Values estimated by a neural network for real and hypothetical materials.

formula  space group  system  functional  remark  result
CuK2P2O7  Pnma  -  ML-DFT-r2SCAN  -  predicted band gap 1.70 eV
a-In23Ge21Te56  -  -  ML-r2SCAN+rVV10  a learned potential made the glass  Young's modulus 27.2 GPa
Fe10Ge2O19  Cmc21  -  ML-DFT-HSE06  -  predicted band gap 3.25 eV
P4/mmm TiAl(001)/F-43m AlSb(111)A stack, coincidence cell 2  -  -  ML-r2SCAN+rVV10  this method failed a lab check  work of separation 2.84 J/m²
YRbS2  R-3m  point defect F_S  ML-DFT-HSE06  further charges may be stable  transition level above valence band (+1/0) 3.24 eV
SnZnMg2  Fm-3m  -  ML-DFT-r2SCAN  -  bulk modulus 50.8 GPa
a-In20S80  -  -  ML-r2SCAN+rVV10  a learned potential made the glass  formation energy -0.22 eV/atom
Al(111) coating on V-terminated V3Si(001)  -  -  ML-r2SCAN+rVV10  this method failed a lab check  work of separation 3.33 J/m²
a-Ga32Ge13Si14S41  -  -  ML-r2SCAN+rVV10  a learned potential made the glass  Young's modulus 61 GPa
Ir(001) coating on LiYF4(101)  -  -  ML-r2SCAN+rVV10 with HSE06 band edges  -  electron barrier 4.91 eV
Si(110)–VCoSi interface  -  -  ML-r2SCAN with HSE06 band edges  this method failed a lab check  electron barrier 0.51 eV
largely disordered LuZn/a-ZrO2 interface  -  -  ML-DFT-r2SCAN  a learned potential made the glass; this method failed a lab check  effective work function 3.54 eV
Mg3Ge7  Im-3m  Ge–Mg exchange defect, charge: 0  ML-DFT-r2SCAN  -  energy to exchange two nearby atoms 0.56 eV
amorphous 65.5TiO2·17Al2O3·17.5SnO2  -  -  ML-r2SCAN with HSE06's shift  a learned potential made the glass; this method failed a lab check  predicted Tauc gap 4.04 eV
amorphous Al77B18Ca5 oxide  -  -  ML-DFT-r2SCAN  a learned potential made the glass  static dielectric constant 7.8
Nb5TiC4(100)  C2/m  -  ML-RPBE  -  adsorption energy of CO by RPBE -3.53 eV